Estimates for ideal, clean interfaces

crystal  theory  remark  result
Au(111) bonded to TiC(110)  surrogate r2SCAN+rVV10  this method has passed no lab check, and failed one on pairs that react  work of separation (WoS) 2.88 J m-2
orthorhombic Pt2Ge3(001) on an orthorhombic ZrPtGe(001) substrate  surrogate r2SCAN+rVV10  -  work of interfacial separation 2.59 J m-2
Pnma PtSi(011) on P6/mmm YGa2(11-20)  surrogate r2SCAN+rVV10  -  work of interfacial separation 2.22 J m-2
tetragonal FePd(001) on a B2 SmRh(110) substrate  surrogate r2SCAN+rVV10  -  work of interfacial separation 3.29 J m-2
Im-3m K(110) on Im-3m Na(110)  surrogate r2SCAN+rVV10  -  work of interfacial separation 0.36 J m-2
Be(0001) on OsB2(110) (ruthenium diboride structure)  surrogate r2SCAN+rVV10  this method has passed no lab check, and failed one on pairs that react  work of separation (WoS) 3.9 J m-2
Pm-3m SrTiO3(110) on Pnnm PtO2(010)  surrogate r2SCAN+rVV10  -  work of interfacial separation 2.08 J m-2
rhombohedral RbNdO2(0001) on a trigonal BeF2(01-11) substrate  surrogate r2SCAN+rVV10  -  work of interfacial separation 0.46 J m-2
orthorhombic Y4C5(110) on a chalcopyrite CuBS2(110) substrate  surrogate r2SCAN+rVV10  this method failed a lab check: work of separation  work of interfacial separation 1.56 J m-2
hexagonal NiSb(0001) on a cubic NaCl(100) substrate  surrogate r2SCAN+rVV10  this method failed a lab check: work of separation  work of interfacial separation 0.68 J m-2
V(110) bonded to HfC(001)  surrogate r2SCAN+rVV10  this method has passed no lab check, and failed one on pairs that react  work of separation (WoS) 3.84 J m-2
rhombohedral KLaO2(10-14) on a cubic BAs(110) substrate  surrogate r2SCAN+rVV10  -  work of interfacial separation 0.55 J m-2